Crystal; Symmetry; Functional; Work function [eV]
(310) PrRu4Si4 surface; P42/n; ML-LDA; 4.6
(10-11) V2GaSn surface; P-6m2; ML-r2SCAN; 4.3